Estimates from a network trained on simulations for real and hypothetical materials

Task: estimate the ML-r²SCAN+rVV10 result for La5Al3Ti3O18 (space group P-1).
Answer: B0 194 GPa